# Learned estimates of DFT results for possibly hypothetical materials (not simulated directly)

a-Se-Ta-S (19 at.% Ta and 7 at.% S, balance Se) by ML-r²SCAN+rVV10 (remark: a learned potential made the glass) -> formation energy -0.5 eV/atom
amorphous Si68Al19Ba8Y5 oxide by ML-r²SCAN+rVV10 (remark: a learned potential made the glass) -> formation energy -3.1 eV/atom
a-TiSiON (21.7 at.% Ti, 14.5 at.% Si, 46.6 at.% O and 17.2 at.% N) by ML-r²SCAN+rVV10 (remark: a learned potential made the glass) -> formation energy -2.6 eV/atom
a-Se-Mg-Ge-As (28 at.% Mg, 12 at.% Ge and 4 at.% As, balance Se) by ML-r²SCAN+rVV10 (remark: a learned potential made the glass) -> formation energy -0.8 eV/atom
amorphous Zr84Ta13Si3 oxide by ML-r²SCAN+rVV10 (remark: a learned potential made the glass) -> formation energy -3.6 eV/atom
amorphous Hf46Y20Al17La17 oxide by ML-r²SCAN+rVV10 (remark: a learned potential made the glass) -> formation energy -3.7 eV/atom
a-Si0.586C0.276N0.138:H (13 at.% H, ρ = 2.589 g/cm³) by ML-r²SCAN+rVV10 (remark: a learned potential made the glass) -> formation energy -0.1 eV/atom
a-LaZrON (35.1 at.% La, 8.8 at.% Zr, 28.1 at.% O and 28.1 at.% N) by ML-r²SCAN+rVV10 (remark: a learned potential made the glass) -> formation energy -2.5 eV/atom
amorphous zirconium hafnium tantalum oxide (Hf/(Zr+Hf+Ta) = 0.29, Ta/(Zr+Hf+Ta) = 0.22) by ML-r²SCAN+rVV10 (remark: a learned potential made the glass) -> formation energy -3.5 eV/atom
a-Se-In-S-Ge (33 at.% In, 18 at.% S and 14 at.% Ge, balance Se) by ML-r²SCAN+rVV10 (remark: a learned potential made the glass) -> formation energy -0.4 eV/atom
amorphous Si25C41N24B10 at 2.530 g/cm³ by ML-r²SCAN+rVV10 (remark: a learned potential made the glass) -> formation energy -0.1 eV/atom
amorphous aluminum titanium zirconium oxide (Ti/(Al+Ti+Zr) = 0.26, Zr/(Al+Ti+Zr) = 0.24) by ML-r²SCAN+rVV10 (remark: a learned potential made the glass) -> formation energy -3.4 eV/atom
a-Fe-Ge-Te (34 at.% Ge and 10 at.% Te, balance Fe) by ML-r²SCAN+rVV10 (remark: a learned potential made the glass) -> formation energy 0.1 eV/atom
amorphous Ti64B18Co9Si9 by ML-r2SCAN (remark: a learned potential made the glass) -> formation energy -0.3 eV/atom
a-SiTiON (38.9 at.% Si, 2.9 at.% Ti, 7 at.% O and 51.2 at.% N) by ML-r²SCAN+rVV10 (remark: a learned potential made the glass) -> formation energy -1.3 eV/atom
amorphous tellurium lanthanum oxide (La/(Te+La) = 0.28) by ML-r²SCAN+rVV10 (remark: a learned potential made the glass) -> formation energy -1.8 eV/atom